# Learned estimates of DFT results for real and hypothetical materials (not simulated directly)

Calculations on hexagonal Pt$_{2}$SnSb [P-6m2, No. 187] with ML-r²SCAN yield a plasma frequency of 6.46 eV.
Calculations on monoclinic DyAl$_{2}$O$_{4}$ [P2$_{1}$, No. 4] with ML-HSE06 yield a formation energy of -3.20 eV atom⁻¹.
With ML-r²SCAN, we obtain for monoclinic SiOTe [P2$_{1}$/c, No. 14] a bulk modulus K of 12.5 GPa.
Calculations on BaCuScTe3 [P-1] with ML-HSE06 yield an electronic part of the relative permittivity (ε$_{el}$) of 8.6.
Calculations on monoclinic MnPd$_{4}$In(211) [P2/m, No. 10] with ML-RPBE yield an E$_{ads}$(O) from RPBE of 0.66 eV.
Calculations on C₉H₈AgN₅O₃I₂ [No. 4] with ML-r2SCAN+rVV10 yield a modulus of rigidity (G) of 6.1 GPa.
With ML-r2SCAN+rVV10, we obtain for Te/Ca site exchange in rhombohedral CaMo$_{6}$Te$_{8}$ [R-3, No. 148] (charge: 0) a site-exchange energy for two neighboring atoms of 3.06 eV.
Calculations on the interface of lead titanate with La$_{0.5}$Y$_{0.5}$ScO$_{3}$, strained to Sr$_{0.5}$Ca$_{0.5}$SnO$_{3}$ (001) with an ML model of a dielectric-dependent hybrid+SOC (remark: this method failed a lab check) yield a valence band offset E$_{v}$(PbTiO$_{3}$) − E$_{v}$(La$_{0.5}$Y$_{0.5}$ScO$_{3}$) of 1.12 eV.
Calculations on NiV2O6 [C2/c] with ML-r2SCAN+U yield a m$_{h}$* of 5.4 m0.
With ML-r2SCAN+rVV10, we obtain for monoclinic C$_{4}$H$_{4}$ClNOS [P2$_{1}$/c, No. 14] a bulk modulus K of 13.3 GPa.
Calculations on orthorhombic BaSnTeSe [Pmm2, No. 25] with ML-HSE06 yield a predicted E$_{gap}$ of 0.66 eV.
With ML-BEEF-vdW, on RPBE's structures, we obtain for orthorhombic WGaB(010) [Cmcm, No. 63] a BEEF-vdW-computed energy of adsorption for CO of -1.03 eV.
With ML-RPBE, we obtain for the (010) surface of Ni5PtRh6 [Pc] a *COOH adsorption energy ΔE from RPBE of -0.77 eV.
Calculations on orthorhombic La$_{3}$Cu$_{3}$Sc$_{2}$ [Cmcm, No. 63] with ML-r²SCAN yield a predicted E$_{gap}$ of 0.00 eV.
Calculations on triclinic C$_{8}$H$_{5}$NO$_{2}$ [P-1, No. 2] with ML-r2SCAN+rVV10 yield an electron effective mass of 5.1 m0.
Calculations on V$_{Sr}$ in tetragonal SrS$_{3}$ (strontium trisulfide) [P-42$_{1}$m, No. 113] with ML-HSE06 (remark: further charges may be stable) yield a (-/0) thermodynamic transition level above the valence band edge of 0.42 eV.